# Values estimated by a neural network for possibly hypothetical materials (not simulated directly)

Calculations on CaBiO2Cl [P21/m] with ML-r²SCAN yield an average electron effective mass of 0.94 m₀. Calculations on a BaLaCuTe2S(011) slab [Cmcm] (from the bulk band edges) with ML-r²SCAN+rVV10 yield an ionisation energy of 5.23 eV. With ML-r²SCAN, we obtain for La2Al2Si [Cmcm] an unscreened plasma frequency of 2.58 eV. With ML-r²SCAN, we obtain for an amorphous SiO2/HfO2 stack with an oxide layer whose cations are 50% boron and 50% ytterbium at a combined areal density of 3.6×10¹⁴ cm⁻² (remark: a learned potential made the glass; this method failed a lab check; the HfO2 is largely crystalline) a threshold voltage shift of -0.196 V. Calculations on Ge in dilute solid solution in Pt with ML-r²SCAN yield a heat of solution ΔH_sol from the pure element of -0.72 eV. Calculations on Li8CrO6 [P63cm] with ML-r²SCAN yield a shear modulus G of 53 GPa. With ML-r²SCAN, we obtain for Y2O2Ti [Immm] a formation energy per atom of -2.50 eV/atom. With ML-r²SCAN with HSE06 band edges, we obtain for a missing Se atom (v_Se) in Si2H6Se [P43212] (remark: further charges may be stable) a (0/+) thermodynamic transition level above the valence band edge of 1.41 eV. Calculations on a lead(111) coating on lanthanum oxyorthosilicate (100) with ML-r²SCAN+rVV10 (remark: this method failed a lab check) yield an interfacial work of separation of 0.58 J m-2. With ML-r²SCAN+U, we obtain for VSiO3 [C2/c] (remark: without LO-TO splitting) a highest-frequency Γ mode without LO–TO splitting of 1043 cm^-1. Calculations on SrAu2InSi [I-4m2] with ML-r²SCAN yield a shear modulus G of 25.7 GPa. Calculations on amorphous As oxynitride with 35% N with ML-r²SCAN (remark: a learned potential made the glass) yield a ΔE_form of -1.20 eV/atom. Calculations on an Y3InTe2(105) slab [Immm] with ML-r²SCAN yield a vacuum work function of 3.48 eV. Calculations on ZnO-WO3-SiO2-GeO2 glass (23 mol% WO3, 21 mol% SiO2 and 7 mol% GeO2, balance ZnO) with ML-r²SCAN+rVV10 (remark: a learned potential made the glass) yield a density of 5.04 g cm⁻³. With ML-HSE06+SOC, we obtain for the interface of ZnSe1−xTex (x = 0.625) with ZnxMg1−xSe (x = 0.4375) grown on InAs0.5625P0.4375(001) (remark: this method failed a lab check) a VBO (first layer relative to the second layer) of 1.03 eV. With ML-r²SCAN, we obtain for AgV2AsO8 [P-3m1] (temperature: 300) a mean κ_lat at 300 K with no phonon–isotope scattering (r2SCAN phonon BTE) of 1.47 W/(m K). With ML-HSE, we obtain for a Cu2Co2Si4O13(001) slab [P21/m] (from the bulk band edges) an ionisation energy of 8.75 eV. Calculations on TlCoAsO4 [R-3] with ML-r²SCAN+U+rVV10 yield a shear modulus G of 16.9 GPa. With ML-r²SCAN, we obtain for HfRuLu [P321] an estimated E_gap of 0.00 eV. Calculations on the interface of lead hafnate with KTaxNb1−xO3 (x = 0.5) grown on KTaO3(001) with an ML model of a dielectric-dependent hybrid+SOC (remark: this method failed a lab check) yield a VBO (first layer relative to the second layer) of 0.81 eV. Calculations on crystalline NbVC2/a-HfSiO4, interfacial oxygen 7 nm⁻² with ML-r²SCAN (remark: a learned potential made the glass) yield an unrelaxed interfacial separation energy per unit area of 1.62 J m-2. With ML-r²SCAN+rVV10, we obtain for rosiaite-type lead metaantimonate (10-12) covered by orthorhombic Ir3Si4(100) (remark: this method failed a lab check) an interfacial work of separation of 2.70 J m-2. With ML-HSE06+SOC, we obtain for the interface of AlAs1−xSbx (x = 0.8125) with In0.1875Al0.0625Ga0.75As grown on AlSb(110) (remark: this method failed a lab check) a VBO (first layer relative to the second layer) of -0.13 eV. With ML-r²SCAN, we obtain for Au3Ag on amorphous ZrO2 (remark: a learned potential made the glass; this method failed a lab check) an effective work function (EWF) of 4.54 eV.